{"compound": "AlF₄₈Ir₇Mg₈", "space_group": "R-3, No. 148", "method": "ML-HSE06 hybrid DFT", "estimated energy gap [eV]": 1.1}